ML estimates for materials that may not exist (not calculations):

BaCaPd10 (space group Pmmm) | ML-DFT-PBEsol | resistivity at 300 K 24 μΩ cm
K2MgSiO4 (space group Pc) | ML-DFT-HSE06 | estimated band gap 5.7 eV
SrAgTeF (space group P4/nmm), (102) surface | ML-r²SCAN+rVV10 | surface energy 0.6 J/m2
Ba4Al2Te2S5 (space group P4/mbm), (100) surface | ML-r²SCAN+rVV10 | ionization potential 4.9 eV
SrNdCoGeO6 (space group Cm) | ML-DFT-HSE06 (remark: 4f levels left out) | estimated band gap 2.8 eV
Tl7In9BiSb15 (space group I-42d) | ML-r²SCAN+rVV10 | formation energy -0.1 eV/atom
Rb2NaRhBr3Cl3 (space group Pmm2) | ML-r²SCAN+rVV10 (remark: without LO-TO splitting) | highest zone-center phonon 306 cm-1
Al2TlInAg4F16 (space group P2/m) | ML-DFT-HSE06 | estimated band gap 2.6 eV